Rough figures, taken from calculations and perturbed at random

formula & symmetry & case & functional & remark & result \\
\hline
HfZrO4 & Pc & Al–Mg complex (Al_{Hf}–Mg_{Hf}), ordered alloy phase & approximate HSE & the host may rearrange around Al_Hf–Mg_Hf(-1) & binding energy (positive if they attract) (Al_Hf(0) + Mg_Hf(-1) → Al_Hf–Mg_Hf(-1)) 1.78 eV \\
zinc-blende ZnSe & F-43m & In–Li complex (In_{Zn}–Li_{Zn}) & approximate HSE & - & binding energy (positive if they attract) (In_Zn(+1) + Li_Zn(-1) → In_Zn–Li_Zn(0)) 0.3 eV \\
TiO2 & I41/amd & diffusion of interstitial Cu, anatase, q=+1 & approximate HSE & - & migration barrier (in all three dimensions) 0.86 eV \\
In2O3 & Ia-3 & diffusion of interstitial H, bixbyite, q=+1 & approximate r²SCAN & - & migration barrier (in all three dimensions) 0.72 eV \\
α-Al2O3 & R-3c & Ge–Ge complex (Ge_{Al}–Ge_{Al}) & approximate HSE & - & binding energy (positive if they attract) (Fermi level at mid-gap) -0.82 eV \\
hexagonal GaN & - & P–F complex (P_{N}–F_{i}) & approximate HSE & F_i can rearrange into a lower defect & binding energy (positive if they attract) (between neutral defects) 0.43 eV \\
Y2O3 & Ia-3 & Cu migration by the interstitial mechanism, bixbyite, charge +1 & approximate r²SCAN & The test that the top is a first-order saddle didn't settle & migration barrier (in all three dimensions) 1.1 eV \\
AlN & P63mc & diffusion of the Ca_{Al}-V_{Al} complex, wurtzite, q=-4 & approximate r²SCAN & The guest and the vacancy have formal charges of one sign, so they may repel, and be kept together only by the definition & migration barrier (within the (0 0 1) plane) 2.6 eV \\
GeO2 & P42/mnm & diffusion of interstitial Cu, rutile, q=+1 & approximate HSE & - & migration barrier (along [0 0 1]) 0.17 eV \\
monoclinic HfO2 & - & N–Cu complex (N_{O}–Cu_{i}) & approximate HSE & - & transition level above valence band (+4/+2) 1.22 eV \\
zinc-blende GaAs & - & Ga–O complex (Ga_{As}–O_{As}) & approximate HSE & - & transition level above valence band (0/-1) 0.15 eV \\
baddeleyite (ZrO2) & - & Cl–Ge complex (Cl_{O}–Ge_{Zr}) & approximate HSE & - & binding energy (positive if they attract) (Fermi level at the conduction band's bottom) 0.49 eV \\
BN & F-43m & diffusion of the Zr_{B}-V_{B} complex, zinc-blende, q=-2 & approximate HSE & - & migration barrier (in all three dimensions) 5.29 eV \\
beta-Si3N4 & P63/m & Hf–P complex (Hf_{Si}–P_{Si}) & approximate HSE & - & binding energy (positive if they attract) (between neutral defects) 1.2 eV \\
romarchite (SnO) & - & K–K complex (K_{Sn}–K_{Sn}) & approximate HSE & - & binding energy (positive if they attract) (between neutral defects) -0.15 eV \\
wurtzite ZnO & - & Ga–Na complex (Ga_{Zn}–Na_{Zn}) & approximate HSE & a level of Na_Zn may be missing & binding energy (positive if they attract) (between neutral defects) 3.1 eV \\
alpha-quartz SiO2 & P3221 & As–N complex (As_{Si}–N_{O}) & approximate HSE & - & transition level below conduction band (+1/0) 6.11 eV \\
zinc-blende InP & F-43m & P on In's site next to P on In's site & approximate HSE & - & transition level above valence band (0/-2) 1.45 eV \\
CdTe & F-43m & diffusion of interstitial Br, zinc-blende, q=+1 & approximate HSE & - & migration barrier (in all three dimensions) 0.48 eV \\
C-type Sc2O3 & - & vacancy–vacancy complex (V_{O}–V_{O}) & approximate HSE & - & binding energy (positive if they attract) (v_O(+2) + v_O(+2) → v_O–v_O(+4)) -0.8 eV \\
Si2N2O & Cmc21 & N on O's site next to a vacancy of O & approximate HSE & - & transition level above valence band (-1/-2) 6.22 eV \\
SnO2 & P42/mnm & diffusion of interstitial Sb, rutile, q=+5 & approximate r²SCAN & In r2SCAN a form with the displaced host atom further from the guest, or the host further rearranged, lies up to 0.4 eV below the lowest compact form & migration barrier (along [0 0 1]) 1.24 eV \\
zinc-blende GaSb & F-43m & Ga–Te complex (Ga_{Sb}–Te_{Sb}) & approximate HSE & - & binding energy (positive if they attract) (Ga_Sb(-2) + Te_Sb(+1) → Ga_Sb–Te_Sb(-1)) 0.37 eV \\
MoS2 & P63/mmc & diffusion of interstitial Ge, bulk 2H, q=0 & approximate r²SCAN & r2SCAN's barrier changed by -0.16 eV from the smaller supercell to the larger, so it may not be converged in the cell's size & migration barrier (within the (0 0 1) plane) 0.87 eV \\
beta-Ga2O3 & C2/m & In–Zn complex (In_{Ga}–Zn_{Ga}) & approximate HSE & - & binding energy (positive if they attract) (Fermi level at the host's own trapped hole's level) 0.14 eV \\
zircon-type HfSiO4 & - & B–La complex (B_{Si}–La_{Hf}) & approximate HSE & - & transition level above valence band (0/-1) 1.8 eV \\
InGaZnO4 & P2/m & Li–Sn complex (Li_{Zn}–Sn_{Ga}), ordered alloy phase & approximate HSE & - & transition level below conduction band (+2/+1) 3.09 eV \\
4H-SiC & P63mc & B–Mg complex (B_{Si}–Mg_{Si}) & approximate HSE & B_Si–Mg_Si can rearrange into a lower defect & binding energy (positive if they attract) (between neutral defects) 1.02 eV \\
A-type La2O3 & - & Ge–Y complex (Ge_{La}–Y_{La}) & approximate HSE & the host may rearrange around Ge_La–Y_La(-3) & binding energy (positive if they attract) (Ge_La(-3) + Y_La(0) → Ge_La–Y_La(-3)) 0.03 eV \\
B1 MgO & - & Al–Ti complex (Al_{Mg}–Ti_{Mg}) & approximate HSE & - & binding energy (positive if they attract) (between neutral defects) 0.38 eV \\
diamond-cubic Ge & Fd-3m & Al on Ge's site next to interstitial Li & approximate HSE & - & binding energy (positive if they attract) (Fermi level at mid-gap) -0.16 eV \\
Cu2O & Pn-3m & vacancy of Cu next to a vacancy of Cu & approximate HSE & the host may rearrange around v_Cu(0) & binding energy (positive if they attract) (Fermi level at the valence band's top) 0.26 eV \\